Sn2SiSe4 (P21/c) | ML-HSE06 hybrid DFT | sub-gap reflectivity R: 0.24